* a-Ge42Te24Sb19Se15: ML-r²SCAN+rVV10 (remark: a learned potential made the glass) ΔE_f 0.04 eV atom⁻¹